# Neural-network predictions for possibly hypothetical materials (not simulated directly)

ML-r²SCAN gives Ag2BiLuSe4 (P2/m) a shear modulus G of 20 GPa. ML-r²SCAN gives Mn2Pt2Al (I4/mmm, no. 139) an unscreened plasma frequency of 4.3 eV. ML-r²SCAN+U predicts that Fe7CrW12O48 (R3, no. 146) (remark: without LO-TO splitting) has a highest phonon wavenumber at q = 0 (without LO–TO splitting) of 1065 cm-1. ML-r²SCAN+rVV10 with HSE06 band edges predicts that Ag on As's site in ZnAlAsS (Pca21) (in the growth that favours it most) (remark: further charges may be stable) has a formation energy for EF in the middle of the band gap of 2.7 eV.